{"formula": "Al5 Au8 La1 Rh5 Zn4", "sg": "I4/mmm, no. 139", "xc": "ML-DFT (r2SCAN)", "Im(ε) at 633 nm": 16}
{"formula": "Ca1 La1 Y14", "sg": "Amm2, no. 38", "xc": "ML-DFT (r2SCAN)", "Im(ε) at 633 nm": 17}
{"formula": "Co20 Fe3 Ir3 Sn8 Sr6", "sg": "Imma, no. 74", "xc": "ML-DFT (r2SCAN)", "Im(ε) at 633 nm": 20}
{"formula": "Cu2 P2 Zr1", "sg": "P-3m1, no. 164", "xc": "ML-DFT (r2SCAN)", "Im(ε) at 633 nm": 16}
{"formula": "Ni1 Pt6 Rh1 Ru10 Y6", "sg": "Immm, no. 71", "xc": "ML-DFT (r2SCAN)", "Im(ε) at 633 nm": 29}
{"formula": "Au6 Pd1 Zn5", "sg": "C2/m, no. 12", "xc": "ML-DFT (r2SCAN)", "Im(ε) at 633 nm": 9}
{"formula": "H3 Pa1", "sg": "Pm-3n, no. 223", "xc": "ML-DFT (r2SCAN)", "Im(ε) at 633 nm": 8}
{"formula": "Ga1 La6 Ru2 Sc1", "sg": "R3, no. 146", "xc": "ML-DFT (r2SCAN)", "Im(ε) at 633 nm": 22}
{"formula": "Ag2 Pd4 Pt1", "sg": "I4/mmm, no. 139", "xc": "ML-DFT (r2SCAN)", "Im(ε) at 633 nm": 17}
{"formula": "Ca4 Co6 Y2 Zn3", "sg": "P42/nmc, no. 137", "xc": "ML-DFT (r2SCAN)", "Im(ε) at 633 nm": 18}
{"formula": "C1 In2 Ir1 Ta2 Ti4", "sg": "P4/nmm, no. 129", "xc": "ML-DFT (r2SCAN)", "Im(ε) at 633 nm": 24}
{"formula": "Al4 Au2 Ba9 Ga2 Pd4", "sg": "Immm, no. 71", "xc": "ML-DFT (r2SCAN)", "Im(ε) at 633 nm": 13}